Neither calculated nor measured, every value below is a machine-learned model's estimate of what the named method would find. Some random noise has been added.

The entry for a pair made of In replacing Si and W replacing Si in zincblende SiGe (F-43m, chemically ordered alloy) records the surrogate HSE06 binding energy Eb (neutral defects, positive if bound) as about 0.4 eV.
The predicted pairing energy (positive means attraction) for neutral defects for the Hf_Si-In_Si complex in silicon (Si), using surrogate HSE06, is 1.39 eV.
Applied to one As atom in place of a host Si atom located at the SiGe(001)/amorphous ScTaO₄ boundary (remark: an idealized interface; a learned potential made the glass), surrogate r²SCAN gives the segregation energy (negative when the best interface site is more stable than a site inside the semiconductor) as -0.9 eV.
Property: segregation energy (negative when the best interface site is more stable than a site inside the semiconductor); system: the Cr/SiGe(001) interface with the Cl interstitial (remark: an idealized interface); surrogate r²SCAN value: about -2.08 eV.
Checked the surrogate r²SCAN segregation energy (best interface site versus semiconductor bulk, negative values favour pile-up) for substitutional Ga on the Ge site at the interface of Hf₅Si₃ (Mn5Si3 type) on Ge(111) (remark: an idealized interface) and got about -0.6 eV.
For a system consisting of the Au_i defect at the boundary between Si(110) and a film of RhSi (FeSi type) (remark: an idealized interface), the surrogate r²SCAN interface segregation energy (lowest-energy interface site minus semiconductor bulk site) is -2.8 eV.
Estimated binding energy (positive if they attract) (between neutral defects) for the Br_N-Fe_i associate in BN (#216) (surrogate HSE06): -0.1 eV.
Surrogate HSE06 predicts the capture energy (drop in energy on adding one neutral interstitial to the neutral cluster) for a dopant-vacancy complex of composition Se2V in diamond-cubic Ge (Fd-3m) after capturing an interstitial Al atom to be 3.74 eV.
In surrogate HSE06, the pair binding energy (positive if bound) for neutral pair from neutral constituents associated with Mg on Ge's site next to interstitial Au in zinc-blende SiGe (F-43m, an ordered alloy) is about 3.2 eV.
If surrogate HSE06 is used for the 1NN complex of an added Fe atom on top of the layer with an adsorbed Fe atom in 1L WS₂, the resulting pair dissociation energy (energy needed to split the neutral pair into isolated neutral defects) is about 1.9 eV.
For Mg on the Si sublattice at an interface site in the Nb/SiGe(001) stack (remark: an idealized interface), the segregation energy (final minus initial energy as the dopant leaves the semiconductor interior for the best interface site) expected from surrogate r²SCAN is about -2.06 eV.
The short answer is that the surrogate HSE06 binding energy (positive if they attract) (between neutral defects) for Sb on Ge's site next to interstitial Ta in diamond-cubic Ge (Fd-3m) is 0.7 eV.
At the surrogate HSE06 level, the E_bind (neutral defects, energy released on pairing) for a complex of substitutional Be and substitutional Cr in Ge is 0.4 eV.
